Machine-learning estimates, not calculations

At the ML-HSE06 level, the 1NN complex of Mg at a site normally held by Si with the Co-on-Si substitution in 4H-SiC shows a binding energy of the pair in charge state -1 of 0.86 eV.
According to ML-HSE06, vacancy-assisted Se on N sites (with V_N) [+2] in BN in P63/mmc (hexagonal) has a migration barrier of 5.64 eV.
At the surrogate HSE06 level, a H_i interstitial beside barium substituting for gallium in hexagonal GaN shows a binding energy (positive if they attract) (Ba_Ga(0) + H_i(+1) → Ba_Ga–H_i(+1)) of 1.07 eV.
At the surrogate HSE06 level, Li on Hf's site next to a vacancy of Hf in monoclinic HfO2 in P21/c shows a binding energy for Li_Hf(-3) + v_Hf(-4) → Li_Hf–v_Hf(-7) of -1.6 eV.
At the ML-HSE06 level, a vacancy left by a missing Al atom as a nearest neighbour of As occupying one Al site in wurtzite AlN shows a complex binding energy for total charge +2 of 0.62 eV.
According to surrogate HSE06, Ta in interstitial configuration in charge state +2 in Ge in Fd-3m (diamond-cubic) has a migration barrier of 1.73 eV.
According to surrogate HSE06, Ag on Al's site next to Sn on Al's site in sapphire (Al2O3) (remark: shallow levels aren't counted) has a transition level above valence band (+2/+1) of 0.07 eV.
At the ML-HSE06 level, a complex of an extra, interstitial Co atom and an extra, interstitial H atom in Si2N2O in Cmc21 shows a pair binding energy at total charge 0 of 1.74 eV.
At the ML-predicted HSE06 level, an extra, interstitial K atom beside interstitial H in alpha-quartz SiO2 in P3221 (remark: shallow levels aren't counted) shows a 0/-2 thermodynamic level (from VBM) of 7.69 eV.
According to surrogate HSE06, the Mn interstitial immediately neighbouring La on the Ga sublattice in β-Ga2O3 has a neutral-state association energy of 0.11 eV.